These calculated values have been blurred a little, so none is exact

{"compound": "NiSi", "system": "Al_Ni-V_Ni pair, orthorhombic", "method": "approximate r2SCAN", "long-range migration barrier (along [0 1 0]) [eV]": 2.09}
{"compound": "La2O3", "system": "interstitial Sn in the 0 charge state, hexagonal", "method": "approximate r2SCAN", "migration barrier (within the (0 0 1) plane) [eV]": 0.76}